Machine-learning estimates, not calculations

wurtzite AlN, one Mg atom in place of a host Al atom adjacent to the Fe interstitial; estimated HSE06 (remark: shallow levels aren't counted); E(+1/0) − E_VBM: 1.83 eV
4H-SiC, Se on the Si site beside B on the Si site; ML-estimated HSE06 (remark: shallow levels aren't counted); transition level above valence band (0/-1): 2.6 eV
hexagonal BN, Nb at the B position next to a vanadium interstitial; ML-estimated HSE06 hybrid DFT (remark: shallow levels aren't counted); (1-/0) CTL above the VBM: 4.31 eV
alpha-Al2O3 in R-3c, La-on-Al substitution with the Fe_Al substitutional defect as its nearest neighbour; surrogate HSE06 (remark: shallow levels aren't counted); transition level above valence band (+2/+1): 0.59 eV
monoclinic HfO2, first-neighbour pair formed by an interstitial Hf atom and N at an interstitial site; ML-estimated HSE06 (remark: shallow levels aren't counted); (+5/+3) level measured from the valence band maximum: 1.24 eV
zinc-blende SiGe in F-43m, Bi on Si's site next to C on Si's site, an ordered alloy; ML-HSE06 (remark: shallow levels aren't counted); +1/-1 level relative to the VBM: 0.97 eV
bixbyite In2O3 in Ia-3, first-neighbour pair formed by an extra H atom between lattice sites and one Nb atom in place of a host In atom; ML-HSE06 (remark: shallow levels aren't counted); +3/+1 thermodynamic level (from VBM): 2.57 eV
baddeleyite (ZrO2), Zr_O-Li_i complex; ML-estimated HSE06 (remark: shallow levels aren't counted); transition level above valence band (+2/+1): 3.52 eV